Estimates, from a fitted model

Columns: ML-estimated volume modulus [GPa]; ML-estimated hardness [GPa]; ML-estimated enthalpy of formation [eV/atom]; ML-estimated thermal conductivity k [W/(m K)]; ML-estimated Debye temperature [K]
Ni₂O₄Pb: 160 6.5 -1.16 5.1 349
Al₃.₉In₀.₁Bi₂O₉: 120 9 -2.64 4.84 479
HfO₄Te: 76 5.8 -2.47 2.14 298
ZnHO2: 54 3.1 -1.31 6.0 361
Co₃MgN: 170 7.0 -0.23 14.6 461
Mn₀.₇₄Fe₀.₁₈Sr₀.₀₀₆₄Mg₀.₀₇₃₆Al₁.₉₉O₄: 200 11 -3.10 6.8 711
GeSO4: 21 3.3 -1.54 3.99 291
Mg3Cd3Se5S: 52 1.4 -1.10 2.56 217
Ti₂S₀.₂₅O₀.₇₅: 180 9 -1.75 11.7 543
Al₇Ba₂LaO₁₄: 100 8 -3.49 2.28 491
AlF₁₅Sn₃: 37 3.1 -2.79 2.76 344
AlBMo0.95Mn0.05: 230 11 -0.44 22.1 664
AgCdGd: 63 2.0 -0.34 14.7 188
YRhAs: 120 6.1 -1.20 7.0 286
Ti0.969Cr0.051S2: 46 1.7 -1.42 4.96 332
P4H4BrNO6: 18 2.0 -1.37 1.84 275
HZn (space group Fm-3m): 58 1.9 0.02 12.9 329
AsIrS: 180 15 -0.70 15.5 391
Sr5LaNbN6: 80 5.5 -1.16 1.49 338
Te(CoO2)2: 90 5.4 -1.26 2.22 372
Na₆Cd₃.₂Pt₁₂.₈Au₇ (space group Fm-3m): 140 3.4 -0.30 47.0 205
AlAu₂Ti: 150 3.2 -0.50 13.6 187
Cs₀.₈₁₃₄K₀.₀₁₆₆Cr₁.₇₂Se₂: 27 1.8 -0.88 0.91 169
Mo₃Nd₂O₁₂: 63 4.1 -2.61 2.10 316